Formula & Symmetry & System & Method & Remark & Result \\
\hline
Gd3SbO6 & No. 148 & - & ML-DFT-r2SCAN & - & ΔHf -3.07 eV per atom \\
Ag2ZnSnSe2S2 & No. 9 & - & ML-GW (G0W0 from HSE06) & - & estimated electronic band gap 1.36 eV \\
P-4m2 Ga2AsP(100) [zincblende (110)] covered by Pbca PdSe2(001) & - & - & ML-r2SCAN+rVV10 with HSE06 band edges & - & VBM of PdSe2 relative to Ga2AsP 0.21 eV \\
Fe21Co3NiIr16Pt7 & No. 186 & - & ML-DFT-r2SCAN & without LO-TO splitting & maximum zone-center phonon frequency (no LO-TO splitting) 289 cm⁻¹ \\
KNb2GeTeS & P3m1 & - & ML-DFT-r2SCAN & - & bulk modulus K 67 GPa \\
Hf6RhSb2 & No. 123 & - & ML-DFT-PBEsol & - & shear modulus 52 GPa \\
a-Zn0.5Ge0.33In0.17O1.415 & - & - & ML-DFT-r2SCAN & a learned potential made the glass & static relative permittivity 11.9 \\
a-Hf0.4Zr0.28Al0.21Lu0.11O1.84 & - & - & ML-r2SCAN+rVV10 & a learned potential made the glass & density ρ 7.24 g/cc \\
InAl2N3 & P61 & - & ML-G0W0 with spin-orbit coupling & - & estimated electronic band gap 3.71 eV \\
Y3Pd12Al & P4/mmm & (001) surface & ML-DFT-r2SCAN & - & E_vac − EF 4.47 eV \\
TiN(001)/Li2O(110) (antifluorite structure) & - & - & ML-r2SCAN+rVV10 & this method failed a lab check & work of interfacial separation per unit area 1.05 J/m2 \\
β-In0.5Ga1.5O3/β-Al1.5In0.5O3 on β-Al0.5Ga1.5O3(010) & - & - & an ML model of a dielectric-dependent hybrid + SOC & this method failed a lab check & CBM of β-Al1.5In0.5O3 relative to β-In0.5Ga1.5O3 1.35 eV \\
ZrGe on ZnSe(001) & - & - & ML-DFT-r2SCAN & - & interfacial energy γ 0.03 J/m2 \\
TiTe2 & I41/a & - & ML-DFT-r2SCAN & - & ΔHf -0.77 eV per atom \\
K2NaAlH2F4 & No. 139 & - & ML-DFT-HSE06 & - & estimated electronic band gap 7.08 eV \\
Na3GeAg3(10-1) & No. 14 & - & ML-r2SCAN+rVV10 & - & VBM depth below vacuum 3.03 eV \\